Predictions of a model fitted to DFT for materials that may not exist.

Within ML-r2SCAN, amorphous Ge7Se49Te44 (remark: a learned potential made the glass) is found to have a static relative permittivity of 21. ZnSnAs2 (110) covered by BaS (100) was studied in ML-r2SCAN+rVV10 with HSE06 band edges, where its valence band lineup (BaS measured from ZnSnAs2) equals -1.4 eV. Within ML-r2SCAN+rVV10, a Zr (0001) contact to 1L-SnS is found to have a rigid work of separation of 4.7 J/m2. HfAs2O7 (space group Pa-3) was studied in ML-r2SCAN, where its estimated band gap equals 4.8 eV. SrO2 (001) covered by Mg3P2O8 (011) was studied in ML-r2SCAN+rVV10 with HSE06 band edges, where its valence band lineup (Mg3P2O8 measured from SrO2) equals -2.4 eV. The (100) surface of HfTa3Ge2 (space group Fmm2) was studied in ML-r2SCAN, where its work function Φ equals 4.4 eV. Within ML-HSE06 on a learned potential's paths, Cu migration by the interstitial mechanism in Cu4CdZnGe2S8 (space group P-42m) (charge: 1, path: the easiest) is found to have a barrier height for migration of 0.2 eV. monoclinic Li5TaN4 (space group P2/c) was studied in ML-PBEsol, where its formation energy from the elements equals -0.8 eV/atom.